Surrogate-model predictions

3C-silicon carbide, Si-vacancy-assisted migration of Si-site As, +2 charge state
functional: ML-predicted r2SCAN
migration barrier: 6.44 eV

rhombohedral lanthanum aluminate, N(i) migration, +1 charge state
functional: estimated HSE06
migration barrier: 1.82 eV